Output of a DFT surrogate for real and hypothetical materials (not calculations)

filled skutterudite Ru$_{4}$NdSb$_{12}$, neutral vacancy on the antimony sublattice (V$_\text{Sb}$), under antimony-rich conditions / ML-r2SCAN / energy of formation: 2.47 eV
YRh2Zn3 (P6/mmm) / ML-r2SCAN / estimated band gap: 0.00 eV
Cd$_{3}$Mg$_{2}$TeS$_{4}$ (#119) / ML-r2SCAN+rVV10 / r2SCAN-BTE orientationally averaged lattice thermal conductivity at 300 K in the isotopically pure limit: 4.1 W/(m K)
β-(Al$_{x}$Ga$_{1-x}$)$_{2}$O$_{3}$ (x = 0.125)/β-(Al$_{x}$Ga$_{1-x}$)$_{2}$S$_{3}$ (x = 0.25) heterostructure, pseudomorphic on β-Ga$_{2}$O$_{3}$(001) / an ML model of a dielectric-dependent hybrid+SOC (remark: this method failed a lab check) / conduction band offset ΔE$_{c}$ (positive if lower in β-Al$_{0.25}$Ga$_{1.75}$O$_{3}$): 0.05 eV
NbLi$_{5}$O$_{5}$ (#12), oxygen interstitial (O$_\text{i}$) / ML-r2SCAN with HSE06 band edges (remark: further charges may be stable) / charge-state transition level (0/-) referenced to the VBM: 2.06 eV
hafnium(IV) nitride (Hf$_{3}$N$_{4}$) (#220), nitrogen interstitial (N$_\text{i}$) / ML-r2SCAN with HSE06 band edges (remark: further charges may be stable) / charge-state transition level (0/-) referenced to the VBM: 0.71 eV
P42/mnm MgF2(100) on I4/mmm Sr4P2O(101) / ML-r2SCAN+rVV10 (remark: this method failed a lab check) / work per unit area to separate the interface into two free surfaces: 0.75 J/m2
CdSiN$_{2}$ (#33), dysprosium atom occupying a cadmium lattice site (Dy$_\text{Cd}$) / ML-HSE06 (remark: further charges may be stable; 4f levels left out) / charge-state transition level (+/0) referenced to the VBM: 2.98 eV
Pt$_{3}$Sn(111)–single-layer indium monoselenide interface / ML-r2SCAN+rVV10 with HSE06 band edges (remark: this method failed a lab check) / electron Schottky barrier: 0.63 eV
NiCu$_{2}$FeMg$_{3}$Gd$_{3}$ (#65) / ML-r2SCAN / unscreened plasma frequency: 2.75 eV
β-Al$_{0.75}$In$_{0.5}$Ga$_{0.75}$O$_{3}$/β-(Al$_{x}$Ga$_{1-x}$)$_{2}$O$_{3}$ (x = 0.375) heterostructure, pseudomorphic on β-Al$_{0.5}$In$_{0.25}$Ga$_{1.25}$O$_{3}$(010) / an ML model of a dielectric-dependent hybrid+SOC (remark: this method failed a lab check) / valence band offset ΔE$_{v}$ (positive if lower in β-Al$_{0.75}$Ga$_{1.25}$O$_{3}$): 0.01 eV
InGeSiAs (#9) / ML-G0W0 with spin-orbit coupling / estimated band gap: 0.90 eV
ScGe$_{3}$ (#63) / ML-r2SCAN / electrical resistivity at 300 K: 21.9 micro-ohm cm
Rh$_{2}$FeO$_{4}$ (#141), 300 K / ML-r2SCAN / lattice thermal conductivity κ$_{pure}$ of isotopically pure material: 24.6 W/(m K)
PbRb$_{4}$Br$_{3}$Cl$_{3}$ (#29) / ML-r2SCAN and r2SCAN+rVV10 / static dielectric constant κ: 7.1
MgRbBr$_{3}$ (#194) / ML-HSE06 / high-frequency dielectric constant ε$_{∞}$: 2.95